Values estimated by a neural network for materials that may not exist (not calculations):

crystal; space group; functional; remark; result
tetragonal GaIr4Tc2Ge3; P-4m2; ML-r2SCAN meta-GGA; -; plasma frequency 3.61 eV
tetragonal Co3Ga2Sc; P4/mmm; ML-r2SCAN meta-GGA; -; plasma frequency 3.46 eV
amorphous Si-Y-Al-O-N (cation ratio Si:Y:Al = 74:17:9, N/(N+O) = 0.4); -; ML-r2SCAN meta-GGA; a learned potential made the glass; energy of formation -2.26 eV per atom
KTa0.75Nb0.25O3/SrSnO3 on BaHf0.25Ti0.75O3(001); -; an ML model of a dielectric-dependent hybrid with spin–orbit coupling; this method failed a lab check; valence-band edge of the first layer above that of the second layer 0.57 eV